Estimates, from a fitted model

# ML-estimated enthalpy of formation [eV/atom]; ML-estimated volume per atom [Å³ per atom]; ML-estimated melting point [K]; ML-estimated bulk modulus [GPa]
CN3: 0.59 12.41 380 12.5
Zn2SrCl6: -1.91 25.8 770 25.3
NNaO6W: -1.29 12.92 740 36.6
HfAlGa2: -0.45 16.94 1500 106
Ba3V2CuGe3C: -0.44 23.1 1400 56
HfAg: -0.13 19.26 1700 125
IrEr3Rb6Li3F22: -3.35 15.49 1000 37.3
AgSb2 (Pa-3): 0.01 25.2 730 62
Sn2Er2S7 (Fd-3m, no. 227): -1.35 21.9 1400 74
Ta2Mg4BaSO13: -2.91 12.49 1700 103
Ca5P3H: -1.19 22.2 1600 52
CoCr3B6: -0.42 7.94 2100 252
CsI2: -1.21 49.3 680 9.4
Mo6MgO13: -2.11 11.11 1700 190
W11Rb6O36: -2.26 14.93 1300 83
Co13P4: -0.39 10.92 1400 196
AlTi2K6F17: -3.46 14.80 820 30.3
Zr4CaN6: -1.79 12.71 2400 186
CeTe1.7S0.25 (P4/nmm): -1.57 29.7 1700 60
Ag6ZrK3Te7: -0.62 30.1 1000 24.0
H4MnNS4 (I41/a, no. 88): -0.36 15.50 540 18.8
GdBrS: -2.30 27.6 1500 36.2
TePt2: -0.18 19.18 1500 121
Zr3Si: -0.63 20.3 2100 115